Estimates, from a fitted model

Each compound, then its ML-estimated Debye temperature [K]
Sc6PtB = 325
La0.03Mo0.97 (Im-3m, no. 229) = 429
CeAsIr = 232
TiCuGe = 413
Pr0.8Sm0.2C7Br3 = 189
Fe0.9Ge0.1 = 407
Hg3Sn2S6 = 169
Mg5Si16Ni10 = 518
GeCu2.9Te4Ag0.1 (I-42m, no. 121) = 219
LaZn3Fe4O12 = 547
NdGa3Si2 = 334
FeSi0.98Ge0.02 = 677
TaCr1.23Te2.96N0.04 = 175
Ca0.28Na0.72Fe2As2 = 258
LuWAu (P63mc) = 248
HoIrP = 264